Estimates for ideal, clean interfaces

Formula, Functional, Remark, Work of separation [J/m^2]
F-43m TiPtGe(100) on F-43m ZnSe(110), estimated r2SCAN+rVV10, -, 1.17
Zn2PN3(100) covered by ferroelectric orthorhombic ZrO2(210), estimated r2SCAN+rVV10, -, 1.84
Cu2ZnSnSe4(001) covered by KF(100), estimated r2SCAN+rVV10, -, 0.48
TiRu(110) covered by YIr2(111), estimated r2SCAN+rVV10, -, 3.76
Fm-3m Au(100) on Fm-3m SnTe(110), estimated r2SCAN+rVV10, this method failed a lab check: work of separation, 1.24
Nb3Si2(111) covered by TiRu(100), estimated r2SCAN+rVV10, -, 4.63
Pnma HfSi(001) on Pmn21 Ag3PSe4(110), estimated r2SCAN+rVV10, this method failed a lab check: work of separation, 1.5
TbAs(100) covered by ZrRu(111), estimated r2SCAN+rVV10, -, 2.74
ZnGa2O4(100) covered by BaNbO3(100), estimated r2SCAN+rVV10, this method failed a lab check: work of separation, 3.13
Im-3m Li(100) on R-3m NaN3(01-12), estimated r2SCAN+rVV10, this method failed a lab check: work of separation, 0.61
BaBiO3(001) covered by PtS2(0001), estimated r2SCAN+rVV10, -, 0.36
Pm-3m ScF3(110) on Pm-3m SrTiO3(100), estimated r2SCAN+rVV10, -, 0.77